| compound | functional | remark | hole barrier from the first layer into the second [eV] |
|---|---|---|---|
| interface of KTaxSb1−xO3 (x = 0.5) with BiGaxSc1−xO3 (x = 0.25) on Ba0.5Sr0.5TiO3(001) | an ML model of a dielectric-dependent hybrid+SOC | this method failed a lab check | -1.43 |
| β-Al0.5In0.25Ga1.25O3/β-Al0.75Ga1.25O3 on β-Al0.5Ga1.5O3(001) | an ML model of a dielectric-dependent hybrid+SOC | this method failed a lab check | 0.15 |
| interface of β-Al1.25In0.25Ga0.5O3 with β-ScxIn1−xGaO3 (x = 0.5) on β-In0.25Ga1.75O3(−201) | an ML model of a dielectric-dependent hybrid+SOC | this method failed a lab check | -0.46 |
| β-Al1.25In0.5Ga0.25O3/β-Al1.5Ga0.5O3 on β-Ga2O3(010) | an ML model of a dielectric-dependent hybrid+SOC | this method failed a lab check | -0.02 |
| SrSnO3/KTa0.5Nb0.5O3 on LaScO3(001) | an ML model of a dielectric-dependent hybrid+SOC | this method failed a lab check | -0.62 |
| interface of β-Al1.25In0.5Ga0.25O3 with β-Al1.25In0.25Ga0.5O3 on β-Al1.25Ga0.75O3(−201) | an ML model of a dielectric-dependent hybrid+SOC | this method failed a lab check | 0.26 |
| KNbO3/LaSc0.25In0.75O3 on Sr0.5Ca0.5HfO3(001) | an ML model of a dielectric-dependent hybrid+SOC | this method failed a lab check | 0.13 |
| NaNbO3/Ba0.5Sr0.5ZrO3 on LaGaO3(001) | an ML model of a dielectric-dependent hybrid+SOC | this method failed a lab check | 0.18 |